Estimates for ideal, clean interfaces

{"formula": "AgAlTe2(110) (I-42d) on top of ScNiBi(110) (F-43m)", "xc": "ML-estimated r2SCAN+rVV10", "ideal work of separation (W_sep) [J/m2]": 1.53}
{"formula": "HfTe5(010) (Cmcm) on top of MoSi2(101) (I4/mmm)", "xc": "ML-estimated r2SCAN+rVV10", "ideal work of separation (W_sep) [J/m2]": 0.7}
{"formula": "LiRhO2(10-14) (R-3m) on top of Ba2ZnO3(001) (C2/c)", "xc": "ML-estimated r2SCAN+rVV10", "ideal work of separation (W_sep) [J/m2]": 1.24}
{"formula": "Ta2C(01-11) (P-3m1) on top of Pd4S(100) (P-421c)", "xc": "ML-estimated r2SCAN+rVV10", "ideal work of separation (W_sep) [J/m2]": 3.95}
{"formula": "MgF2(100) with an In(101) overlayer", "xc": "ML-estimated r2SCAN+rVV10", "remark": "this method failed a lab check: a work of adhesion's change between two substrates", "separation work [J/m2]": 0.26}
{"formula": "Fd-3m LaNi2(111) on R-3m B6P(0001)", "xc": "ML-estimated r2SCAN+rVV10", "remark": "this method failed a lab check: work of separation", "ideal work of separation (W_sep) [J/m2]": 3.08}
{"formula": "Zr(10-10) (P63/mmc) on top of Mo3Ga(100) (Pm-3n)", "xc": "ML-estimated r2SCAN+rVV10", "ideal work of separation (W_sep) [J/m2]": 4.88}
{"formula": "WC(10-11) (P-6m2) on top of BiNbO4(010) (Pnna)", "xc": "ML-estimated r2SCAN+rVV10", "remark": "this method failed a lab check: work of separation", "ideal work of separation (W_sep) [J/m2]": 1.23}
{"formula": "Pt-terminated PtCoO2(0001) with a Sb(0001) overlayer", "xc": "ML-estimated r2SCAN+rVV10", "remark": "this method has passed no lab check, and failed one on pairs that react", "separation work [J/m2]": 2.87}
{"formula": "TiRe(111) (Pm-3m) on top of KF(100) (Fm-3m)", "xc": "ML-estimated r2SCAN+rVV10", "remark": "this method failed a lab check: work of separation", "ideal work of separation (W_sep) [J/m2]": 0.78}
{"formula": "RuO2(110) with a Cu(001) overlayer", "xc": "ML-estimated r2SCAN+rVV10", "remark": "this method has passed no lab check, and failed one on pairs that react", "separation work [J/m2]": 2.05}
{"formula": "YCu5(0001) (P6/mmm) on top of FeAl3Si2(001) (Pbcn)", "xc": "ML-estimated r2SCAN+rVV10", "ideal work of separation (W_sep) [J/m2]": 3.4}
{"formula": "Ba2Nb5O9(001) (P4/mmm) on top of LiH(100) (Fm-3m)", "xc": "ML-estimated r2SCAN+rVV10", "remark": "this method failed a lab check: work of separation", "ideal work of separation (W_sep) [J/m2]": 1.39}
{"formula": "Sc2C(0001) (P-3m1) on top of BaCu2O2(001) (I41/amd)", "xc": "ML-estimated r2SCAN+rVV10", "remark": "this method failed a lab check: work of separation", "ideal work of separation (W_sep) [J/m2]": 2.51}
{"formula": "Pd(100) (Fm-3m) on top of CaO(100) (Fm-3m)", "xc": "ML-estimated r2SCAN+rVV10", "remark": "this method failed a lab check: work of separation", "ideal work of separation (W_sep) [J/m2]": 1.22}
{"formula": "YMg(100) (Pm-3m) on top of NiAl(110) (Pm-3m)", "xc": "ML-estimated r2SCAN+rVV10", "ideal work of separation (W_sep) [J/m2]": 2.61}
{"formula": "TaO2(100) (P42/mnm) on top of Ba3SiO5(110) (I4/mcm)", "xc": "ML-estimated r2SCAN+rVV10", "remark": "this method failed a lab check: work of separation", "ideal work of separation (W_sep) [J/m2]": 1.92}
{"formula": "TmAu(110) (Pm-3m) on top of AuZn(110) (Pm-3m)", "xc": "ML-estimated r2SCAN+rVV10", "ideal work of separation (W_sep) [J/m2]": 2.49}
{"formula": "Ti3AlN(100) (Pm-3m) on top of LaP(100) (Fm-3m)", "xc": "ML-estimated r2SCAN+rVV10", "remark": "this method failed a lab check: work of separation", "ideal work of separation (W_sep) [J/m2]": 2.64}
{"formula": "NbIr3(110) (Pm-3m) on top of LaCuO3(01-12) (R-3c)", "xc": "ML-estimated r2SCAN+rVV10", "ideal work of separation (W_sep) [J/m2]": 4.75}
{"formula": "Co(0001) (P63/mmc) on top of K(111) (Im-3m)", "xc": "ML-estimated r2SCAN+rVV10", "ideal work of separation (W_sep) [J/m2]": 1.2}
{"formula": "Hf5Si3(0001) (P63/mcm) on top of Mo(111) (Im-3m)", "xc": "ML-estimated r2SCAN+rVV10", "ideal work of separation (W_sep) [J/m2]": 5.28}
{"formula": "Cr3Si(100) (Pm-3n) on top of AuSn4(010) (Ccce)", "xc": "ML-estimated r2SCAN+rVV10", "ideal work of separation (W_sep) [J/m2]": 2.52}
{"formula": "P-6m2 WN(0001) on I41md NbP(001)", "xc": "ML-estimated r2SCAN+rVV10", "ideal work of separation (W_sep) [J/m2]": 5.68}
{"formula": "PbClF(001) (P4/nmm) on top of KErTe2(10-14) (R-3m)", "xc": "ML-estimated r2SCAN+rVV10", "ideal work of separation (W_sep) [J/m2]": 0.35}
{"formula": "Hf5Te4(110) (I4/m) on top of RbO(011) (Immm)", "xc": "ML-estimated r2SCAN+rVV10", "remark": "this method failed a lab check: work of separation", "ideal work of separation (W_sep) [J/m2]": 0.24}
{"formula": "Ag(110) (Fm-3m) on top of Mo3Si(110) (Pm-3n)", "xc": "ML-estimated r2SCAN+rVV10", "ideal work of separation (W_sep) [J/m2]": 3.27}
{"formula": "Ta-terminated Ta2AlC(0001) with an Al(001) overlayer", "xc": "ML-estimated r2SCAN+rVV10", "remark": "this method has passed no lab check, and failed one on pairs that react", "separation work [J/m2]": 4.31}
{"formula": "OsB2(110) with a Sb(0001) overlayer", "xc": "ML-estimated r2SCAN+rVV10", "remark": "this method has passed no lab check, and failed one on pairs that react", "separation work [J/m2]": 1.24}
{"formula": "Al(001) on Ta-ended Ta2N(0001) (ε-Fe2N structure)", "xc": "ML-estimated r2SCAN+rVV10", "remark": "this method has passed no lab check, and failed one on pairs that react", "separation work [J/m2]": 4.29}
{"formula": "P-6m2 TaN(10-11) on Pnma Bi2S3(100)", "xc": "ML-estimated r2SCAN+rVV10", "remark": "this method failed a lab check: work of separation", "ideal work of separation (W_sep) [J/m2]": 2.67}
{"formula": "Fe3C(010) (Pnma) on top of Au(111) (Fm-3m)", "xc": "ML-estimated r2SCAN+rVV10", "ideal work of separation (W_sep) [J/m2]": 3.56}